Compound	Space group	Functional	Static dielectric constant κ
RaMnH9 (radium manganese hydride)	Cmcm	ML-DFT (r2SCAN)	10
Fe3Na5O10Sb2	C2/c	ML-r²SCAN+U, with HSE06's ε∞	15